Output of a DFT surrogate for materials that may not exist (not calculations).

Calculations on Ni3V(PO4)4 (Pm) with ML-HSE06 yield an estimated band gap of 0.79 eV.

Calculations on MgIr3 (Pmmn) with ML-HSE06 yield an estimated band gap of 0.00 eV.

Calculations on BaAuP (P213) with ML-HSEsol yield an estimated band gap of 0.89 eV.

Calculations on K2FeGaO4 (P63) with ML-HSE06 yield an estimated band gap of 4.47 eV.

With ML-HSE06, we obtain for Li5VSi2O8 (C2) an estimated band gap of 3.43 eV.

With ML-HSE06, we obtain for Al2SeF4 (Amm2) an estimated band gap of 3.24 eV.

Calculations on LaCO3 (P21/c) with ML-G0W0 with spin-orbit coupling yield an estimated band gap of 7.30 eV.

Calculations on Na23N8H (Pmn21) with ML-HSE06 yield an estimated band gap of 0.65 eV.

With ML-HSE06, we obtain for Ti15TaO32 (P-4m2) an estimated band gap of 0.00 eV.

With ML-HSE06, we obtain for BaAlIO6 (P312) an estimated band gap of 4.77 eV.

Calculations on C22H26Cl2B6Pd (P-1) with ML-HSE06 yield an estimated band gap of 3.35 eV.

With ML-HSE06, we obtain for Tl6V3CuAg2Cl18 (Cmcm) an estimated band gap of 1.78 eV.

With ML-HSE06, we obtain for PtBrCl3 (Cc) an estimated band gap of 2.27 eV.

Calculations on Al2InHg2As7 (Imm2) with ML-DD-RSH-CAM with spin-orbit coupling yield an estimated band gap of 0.93 eV.

With ML-HSE06, we obtain for LiEuLuS3 (C2/m) an estimated band gap of 1.10 eV.

With ML-HSE06, we obtain for ScClSe (P-6m2) an estimated band gap of 2.30 eV.

Calculations on Hg3ZnTe4 (P4/m) with ML-HSEsol yield an estimated band gap of 0.62 eV.

With ML-DD-r2SCANH with spin-orbit coupling, we obtain for gadolinium orthosilicate (C2/c) an estimated band gap of 7.65 eV.

With ML-HSE06, we obtain for InCuMo2SO11 (I4/mmm) an estimated band gap of 1.47 eV.

With ML-HSE06, we obtain for Rb2Li3Ca5Br15 (R3c) an estimated band gap of 5.78 eV.

With ML-HSE06+D3, we obtain for Ra6Bi2O11 (P1) an estimated band gap of 2.70 eV.

Calculations on Sc4EuF6 (Pbam) with ML-HSE06 yield an estimated band gap of 0.31 eV.

With ML-HSE06, we obtain for H21C12N2O4 (P213) an estimated band gap of 5.53 eV.

With ML-HSE06, we obtain for InTiTaO6 (P-31c) an estimated band gap of 4.36 eV.

With ML-HSE06, we obtain for Ba4Sb2O (P-1) an estimated band gap of 1.41 eV.

Calculations on Cs3TaO4 (I-42m) with ML-HSE06 yield an estimated band gap of 4.87 eV.

Calculations on K3Rb3GeTe6Pb (C2) with ML-HSE06 yield an estimated band gap of 1.66 eV.

Calculations on CdAu2SnO4 (C2/c) with ML-HSE06 yield an estimated band gap of 1.00 eV.

Calculations on Pt15Sc16WO56 (R-3m) with ML-HSE06 yield an estimated band gap of 2.12 eV.

With ML-HSE06, we obtain for Li4Mn15Ni9O27 (Fmm2) an estimated band gap of 2.05 eV.

With ML-HSE06, we obtain for LaCl3·6H2O (P21/c) an estimated band gap of 7.03 eV.

With ML-HSE06, we obtain for RuP3 (P-1) an estimated band gap of 1.84 eV.